Estimates, from a fitted model

# ML-estimated thermal conductivity [W m⁻¹ K⁻¹]; ML-estimated atomic volume [Å³]
Cd0.78Ca0.22Cl2: 1.02, 25.7
Ba4Ga2Co7H28: 2.47, 10.41
BaPdO3: 3.78, 14.45
ScSbRu: 14.1, 18.86
Sc0.14Yb1.86Si2O7 (No. 12): 4.44, 12.48
AlSe: 14.3, 24.3
TlTmTe2: 0.96, 33.1
HfAl5Bi3O14: 2.07, 12.01